Values estimated by a neural network (not calculations).

crystal; space group; case; functional; remark; result
fcc Pt (100) grown on orthorhombic Ti6Ge5 (010); -; -; ML-r2SCAN+rVV10; this method failed a lab check; work of separation per unit area 5.0 J/m²
(ZrO2)0.822(Ga2O3)0.081(TiO2)0.097 glass; -; -; ML-r2SCAN+rVV10; a learned potential made the glass; E_form -3.4 eV atom⁻¹
ScTaCo; P6_3/m, No. 176; -; ML-r²SCAN; without LO-TO splitting; ω_max(Γ) 269 cm^-1
Cu (111)/scheelite-type PbWO4 (101) stack; -; -; ML-r2SCAN+rVV10 with HSE06 band edges; -; Φ_Bn 2.0 eV
TeF4; P212121; (102) surface, from the bulk band edges; ML-HSE; -; IP 9.0 eV
Yb2Sn2O7; Fd-3m; -; ML-r²SCAN; without LO-TO splitting; ω_max(Γ) 735 cm^-1
BaSnO2(010) slab; Pca2_1, No. 29; -; ML-r²SCAN; -; IP 4.0 eV
Tl (0001)/monolayer ZrS2 junction; -; -; ML-r2SCAN+rVV10; -; ideal work of separation (unrelaxed) 0.6 J/m²